Surrogate-model predictions for possibly hypothetical materials

Crystal  Symmetry  System  Theory  γ_surf [J/m^2]
(101̄0) hexagonal Ni₃P surface  P6₃cm, no. 185  -  ML-r2SCAN+rVV10  2.10
(001) orthorhombic Fe₂Co₆CuSi₆ surface  Fmm2, no. 42  -  ML-r²SCAN  2.01
(201) monoclinic NaSc₃O₅ surface  C2/m, no. 12  -  ML-r2SCAN+rVV10  1.10
(001) orthorhombic Cs₂Zn₃SiP₄ surface  C222, no. 21  -  ML-r²SCAN  0.31
(001) orthorhombic NiGe surface  Pnma, no. 62  -  ML-r2SCAN+rVV10  1.70
(21̄1̄2) trigonal Li₂ThBr₆ surface  P3̄1m, no. 162  -  ML-r2SCAN+rVV10  0.19
(313̄) monoclinic Na₄Ga₃Fe₂Cu₃O₁₄ surface  Cm, no. 8  -  ML-r2SCAN+U  1.03
(110) tetragonal Ba₂Zn₄GaSi₃ surface  P4̄m2, no. 115  -  ML-r²SCAN  0.81
CsY3Ba2Te4  P2/m  (001) surface  ML-r2SCAN+rVV10  0.28
ScTiRu4AlSe  P4/mmm  (001) surface  ML-r²SCAN  1.38
(101) orthorhombic SrBr₂·H₂O surface  Pnma, no. 62  -  ML-r²SCAN  0.22
(12̄2) triclinic Pd₂CuAg₃ surface  P1̄, no. 2  -  ML-r²SCAN  1.18